Formula & Symmetry & Functional & Bulk modulus [GPa] \\
\hline
CaY$_6$Te$_8$ & Fm-3m, #225 & ML-r2SCAN+rVV10 & 56 \\